At the ML-r²SCAN+rVV10 level, the B-type pentoxide-type Nb$_2$O$_5$(110)–Tl(0001) interface (remark: this method failed a lab check) shows a work of separation of 0.6 J m-2.
According to ML-r2SCAN, GeGa2Al (P422) has a plasma frequency of 6.4 eV.
According to ML-r2SCAN, Gd$_2$Cu$_{11}$Ag$_{11}$P$_8$O$_{32}$ (R3m) has a predicted band gap of 0.6 eV.
According to ML-r²SCAN+rVV10, the (110) surface of GaBi3 (Pm-3m) has a γ$_{surf}$ of 0.4 J m-2.